| crystal | method | remark | electron barrier height [eV] |
|---|---|---|---|
| ScRu on O-terminated diamond(111) | ML-r2SCAN with HSE06 band edges | this method failed a lab check | 4.31 |
| RhBi/AlGaSb<sub>2</sub>(110) interface | ML-r2SCAN with HSE06 band edges | this method failed a lab check | 0.51 |
| NiB/Cd<sub>2</sub>SeTe(001) interface | ML-r2SCAN with HSE06 band edges | this method failed a lab check | 0.06 |
| CoZn<sub>13</sub>/4H-SiC(0001) interface | ML-r2SCAN with HSE06 band edges | this method failed a lab check | 1.42 |
| Hf<sub>4</sub>CuSi<sub>4</sub>/c-BN(001) interface | ML-r2SCAN with HSE06 band edges | this method failed a lab check | 3.12 |
| BePd/3C-SiC(110) interface | ML-r2SCAN with HSE06 band edges | this method failed a lab check | 0.66 |
| Hf<sub>2</sub>Pd/O-terminated diamond(111) interface | ML-r2SCAN with HSE06 band edges | this method failed a lab check | 3.18 |
| V<sub>2</sub>Ga<sub>5</sub>/Si(100) interface, with interfacial H | ML-r2SCAN with HSE06 band edges | this method failed a lab check | 0.51 |
| HfSi/H-terminated diamond(111) interface | ML-r2SCAN with HSE06 band edges | this method failed a lab check | 4.63 |
| OsB<sub>2</sub>/ZnO(000-1) interface | ML-r2SCAN with HSE06 band edges | this method failed a lab check | -0.02 |
| MnCoSi/Si(110) interface, with interfacial Pt | ML-r2SCAN with HSE06 band edges | this method failed a lab check | 0.61 |
| Nb3Te on ZnO(000-1) | ML-r2SCAN with HSE06 band edges | this method failed a lab check | 0.20 |